Properties predicted by machine learning for known or invented materials (not calculations):

Ra3Fe2F12 (space group P4/mbm), at 300 K by ML-r2SCAN meta-GGA => phonon thermal conductivity of the isotopically pure crystal 1.02 W/mK
KYTe$_2$ (space group No. 140) by ML-r2SCAN meta-GGA => isotope-pure κ$_{ph}$ at T = 300 K, averaged over directions (BTE, r2SCAN) 1.61 W/mK